Rough figures, taken from calculations and perturbed at random

formula  space group  case  method  remark  result
Ti  P63/mmc  Re migration by the vacancy mechanism, hcp, on Ti's site, paired with a vacancy of Ti  approximate r2SCAN  -  activation energy for migration (within the (0 0 1) plane) 0.95 eV
monoclinic HfO2  -  Ar_int [0]  approximate r2SCAN  -  migration enthalpy (within the (1 0 0) plane) 3.11 eV
HfSiO4  I41/amd  interstitial Au diffusion, zircon-type, charge +1  approximate r2SCAN  -  migration enthalpy (along [0 0 1]) 0.08 eV
Cu2O  Pn-3m  diffusing N interstitials with charge +1, cuprite, unpaired electrons: 2  approximate r2SCAN  -  long-range migration barrier (in all three dimensions) 1.15 eV
TiO2  P42/mnm  interstitial P diffusion, rutile, charge +5  approximate r2SCAN  In r2SCAN a form with the displaced host atom further from the guest, or the host further rearranged, lies up to 0.5 eV below the lowest compact form  diffusion barrier (along [0 0 1]) 0.94 eV
Si2N2O  Cmc21  Au migration by the interstitial mechanism, orthorhombic, charge +1  approximate HSE06  -  migration energy (along [0 0 1]) 0.81 eV
BeO  -  K in interstitial configuration in charge state +1, wurtzite  approximate r2SCAN  -  migration barrier (within the (0 0 1) plane) 0.81 eV
HfZrO4  -  -1 state of Sb(i), ordered ferroelectric  approximate r2SCAN  In r2SCAN a form with the displaced host atom further from the guest, or the host further rearranged, lies up to 0.4 eV below the lowest compact form  migration energy (along [0 0 1]) 0.86 eV
SiO2  P3221  Ga_i^+3, α-quartz  approximate r2SCAN  -  activation energy for migration (along [0 0 1]) 0.13 eV
LaAlO3  R-3c  Sb on interstitial sites with charge +3, rhombohedral  approximate HSE06  -  rate-limiting migration barrier (in all three dimensions) 1.95 eV
zinc-blende GaSb  -  Ge_Ga bound to a nearest-neighbour Ga vacancy with charge -2  approximate r2SCAN  -  migration barrier (in all three dimensions) 1.9 eV
BN  P63/mmc  S hopping via vacancies, hexagonal, on N's site, paired with a vacancy of N, charge +2  approximate r2SCAN  The guest and the vacancy have formal charges of one sign, so they may repel, and be kept together only by the definition; At the highest saddle the closed shell isn't the lowest electronic state  hopping barrier for long-range diffusion (in all three dimensions) 5.24 eV
Y3Al5O12  -  N interstitial in charge state +3, garnet  approximate HSE06  -  energy barrier for diffusion (excluding formation) (in all three dimensions) 1.03 eV
InGaAs2  P-4m2  +2 state of interstitial Fe atoms, ordered zinc-blende, unpaired electrons: 4  approximate r2SCAN  The search reached its limit of time before it had tried every likely hop, so a lower path is likelier than usual  diffusion barrier (within the (0 0 1) plane) 0.47 eV
Al2O3  -  Co in interstitial configuration carrying total charge +3, corundum  approximate r2SCAN  At the highest saddle the closed shell isn't the lowest electronic state; If the spin changes on the way, to 4 unpaired electrons, the barrier in r2SCAN in the smaller cell could be as low as 4.15 eV; If the spin changes on the way, to 2 unpaired electrons, the barrier in r2SCAN could be as low as 3.87 eV; If the spin changes on the way, to 2 unpaired electrons, the barrier in HSE06 could be as low as 3.60 eV  activation energy for migration (along [0 0 1]) 5.01 eV
Ga2O3  C2/m  Ta migration by the interstitial mechanism, β-phase, charge +5  approximate r2SCAN  In r2SCAN a form with the displaced host atom further from the guest, or the host further rearranged, lies up to 0.3 eV below the lowest compact form; The r2SCAN search in 240 sites also met a path whose top is at only about 1.6 eV  rate-limiting migration barrier (along [0 1 0]) 1.74 eV
fcc Ir  -  Mn_Ir-V_Ir pair  approximate r2SCAN  -  hopping barrier for long-range diffusion (in all three dimensions) 2.98 eV
ZnS  F-43m  0 state of Sn interstitial, zinc-blende  approximate r2SCAN  The lowest form's or the saddle's largest moves, in the smaller cell and then in HSE06, add up to over 0.8 Å, so HSE06's value is less sure  long-range migration barrier (in all three dimensions) 0.64 eV
bixbyite Sc2O3  -  -4 state of Zn_Sc–V_Sc pair  approximate r2SCAN  The guest and the vacancy have formal charges of one sign, so they may repel, and be kept together only by the definition  migration enthalpy (in all three dimensions) 2.18 eV
AlAs  -  interstitial Sb with charge +1, zinc-blende  approximate r2SCAN  -  migration barrier (in all three dimensions) 0.62 eV
hcp Co  -  Co-site Pd with an adjacent Co vacancy  approximate r2SCAN  -  migration barrier (in all three dimensions) 0.89 eV
YF3  Pnma  diffusing Ge interstitials in the +4 charge state, orthorhombic  approximate r2SCAN  -  migration barrier (along [0 1 0]) 2.09 eV
ZnO  -  +3 state of In_int, wurtzite  approximate r2SCAN  r2SCAN's barrier changed by +0.34 eV from the smaller supercell to the larger, so it may not be converged in the cell's size  migration barrier (within the (0 0 1) plane) 1.32 eV
CaF2  Fm-3m  S migration by the interstitial mechanism, fluorite-type, charge -2  approximate r2SCAN  r2SCAN's barrier changed by -0.87 eV from the smaller supercell to the larger, so it may not be converged in the cell's size; In r2SCAN a form with the displaced host atom further from the guest, or the host further rearranged, lies up to 0.8 eV below the lowest compact form; The lowest form's or the saddle's largest moves, in the smaller cell and then in HSE06, add up to over 0.8 Å, so HSE06's value is less sure  migration enthalpy (within the (1 1 1) plane) 0.68 eV